ML estimates for known or invented materials:

With ML-DFT-r2SCAN, we obtain for Cu1 Pd9 Y2 (P4/mmm) a D_calc of 10 g/cc.
Calculations on Ga1 Mn1 Sb3 (Pmmn) with ML-DFT-r2SCAN yield a solar absorptivity of the opaque material of 40 %.
With ML-DFT-r2SCAN, we obtain for Ir2 Sn4 Sr3 (C2/m) an interband ε2 at 0.5 eV of 34.
Calculations on Ge1 Pt3 S6 Tl2 (P-3m1) with ML-r²SCAN+SOC yield a bandgap (r2SCAN, SOC included) of 1.2 eV.
Calculations on Cr1 S6 Tl3 Y2 (C2/m) with ML-r²SCAN+SOC yield a bandgap (r2SCAN, SOC included) of 1.1 eV.
With ML-r²SCAN+rVV10 shifted to the HSE06 gap, we obtain for C9H6FAgO3S (P-1) a 589 nm refractive index of 1.8.
With ML-r²SCAN+rVV10, we obtain for CuGaGeTe3 (P21/m) a mean imaginary part of the interband dielectric function from 800 to 2500 nm of 11.
With ML-DFT-r2SCAN, we obtain for Ti8PdZn3 (P4/mmm) a stiffness coefficient c12 of 66 GPa.
With ML-DFT-r2SCAN, we obtain for Ba1 In2 Nb3 (P6/mmm) an interband ε2 at 0.75 eV of 36.
Calculations on Sr6MgBeCu3F22 (P3m1) with ML-r²SCAN shifted to the HSE06 gap yield an estimated absorption onset energy minus bandgap of 0.15 eV.
Calculations on the Li_{Sb} defect in Al1 Cd1 Sb1 Se1 (R3m) (growth conditions giving the lowest defect formation energy) with ML-r²SCAN with HSE06 band edges (remark: further charges may be stable) yield an E_f(q = +1, EF = E_VBM) of 2.0 eV.
Calculations on Ag12 Be3 Li6 Te13 Zn1 (Pmn21) with ML-DFT-r2SCAN yield a ΔE to next CB of 0.3 eV.
Calculations on NaAgSiF6 (C2/m) with ML-r²SCAN shifted to the HSE06 gap yield a long-wavelength refractive index of 1.42.
Calculations on Al2 Ca1 N2 O7 (R32) with ML-DFT-r2SCAN yield a maximum thin-film energy harvesting figure of merit of 1.0 GPa.
Calculations on Nb1 Zn2 (R-3m) with ML-DFT-PBEsol yield a Young's modulus (Y) of 203 GPa.
With ML-r²SCAN+rVV10 shifted to the HSE06 gap, we obtain for C7H12ClO6V (P-1) a threshold energy for direct absorption of 10 per micrometer of 3.9 eV.
With ML-DFT-r2SCAN, we obtain for the (10-10) surface plane of Br1 Ca1 H1 O1 (P63mc) (from the bulk band edges) a CBM depth below vacuum of 2.0 eV.
Calculations on Cs1 K1 Na4 Sb2 (P-6m2) with ML-r²SCAN+rVV10 shifted to the HSE06 gap yield an ordinary index no at 589 nm (E ⊥ c) of 3.3.
Calculations on BaYAuTe2Se (Cmcm) with ML-r²SCAN+rVV10 and r²SCAN yield a band center of the strongest IR absorption of 122 cm⁻¹.
Calculations on Bi1 Rb2 Sb1 Te4 (R-3m) with ML-r²SCAN+rVV10 yield a Young's modulus (Y) of 42 GPa.
Calculations on O1 Pd1 Sc1 (R-3m) with ML-DFT-r2SCAN yield an imaginary relative permittivity (2nk) at 633 nm of 9.
Calculations on Cs2 Cu1 K3 S2 (R-3m) with ML-r²SCAN+rVV10 yield a density-of-states mass md* for holes of 11 m₀.
Calculations on Cu3 La6 Sn4 (P-4m2) with ML-DFT-r2SCAN yield a phonon free energy Fph(100 K) of 10 meV atom⁻¹.
Calculations on Br6 Li3 Mn1 O18 (P-1) with ML-DFT-HSE06 yield an estimated direct gap Eg^dir of 2.7 eV.
With ML-DFT-r2SCAN, we obtain for Ca2 Ga1 Zn5 (Pnma) a reflectance at the local minimum of the reflection spectrum of 58 %.
Calculations on Mo2 Na2 O7 (P-1) with ML-r²SCAN shifted to the HSE06 gap yield an ideal solar conversion efficiency of a 0.5 micron thick PV cell without phonon-assisted absorption of 0 %.
With ML-r²SCAN+U, we obtain for Ac2U2In14Cu7O35 (I41/amd) a phonon free energy Fph(600 K) of -75 meV atom⁻¹.
With ML-r²SCAN+rVV10, we obtain for Pt(001) on a FeSi-type CoSi(001) substrate (remark: this method failed a lab check) a wetting angle of 39 deg.
With ML-DFT-r2SCAN, we obtain for Zn5Ga6Si2Ge3B4N20 (Pc) an estimated direct gap Eg^dir of 3.0 eV.
Calculations on Al2 Ga8 Ge3 S24 Sr3 (Pmmn) with ML-DFT-r2SCAN yield a θ_Debye of 287 K.
With ML-r²SCAN+rVV10, we obtain for C9H11NO5 (P-1) a density of states effective mass for electrons of 7 m₀.
With ML-r²SCAN+SOC, we obtain for I1 Nb1 O2 (Cmcm) a conduction-band spin-splitting coefficient α of 0.000 eV Å.